a MoSi2 contact on AlN(10-10) was studied in ML-DFT (r2SCAN), where its interface energy equals 2.83 J/m².

Within ML-DFT (r2SCAN), a (0 0 1) slab of orthorhombic Ti2ClC (space group Cmcm) is found to have a surface energy of 0.62 J/m2.